A fitted model's guesses for known or invented materials (not simulated directly).

Calculations on Ca2ZnSb3N3O6 (P-1) with ML-r²SCAN yield a total (electronic + ionic) dielectric constant of 15.

Calculations on As6O13 (P2_1/m) with ML-r²SCAN+U and HSE06 yield a total (electronic + ionic) dielectric constant of 11.

Calculations on Ag2HgGeSeS3 (Cm) with ML-r²SCAN yield a total (electronic + ionic) dielectric constant of 15.

Calculations on dicalcium aluminosilicate (P2_1) with ML-r²SCAN yield a total (electronic + ionic) dielectric constant of 10.